Surrogate-model predictions

[ML-r²SCAN] KSe3O6F (R-3), calculated at 300 K: median free path (heat carriers) = 5.8 nm
[ML-r²SCAN with spin–orbit coupling] LaAgNb2O7 (I-4m2): r2SCAN gap with the coupling = 1.29 eV
[ML-r²SCAN with spin–orbit coupling] Sb4As2O15 (Cm): r2SCAN gap with the coupling = 1.64 eV
[ML-r²SCAN] Cd2GeSe4 (Pnma): birefringence = 0.130
[ML-r²SCAN+rVV10] I4/mmm TaNi2(110) on P-3m1 MgO2H2(0001): interface dipole = 2.99 eV
[ML-r²SCAN+rVV10] In2UGeTe4 (P2/m): formation energy with spin-orbit coupling = -0.46 eV/atom
[ML-r²SCAN] Mo3Sn (Pm-3n): highest phonon frequency = 265 cm-1
[ML-r²SCAN] V2Nb3Co (Cmmm): colour CIELAB (L*) = 82.3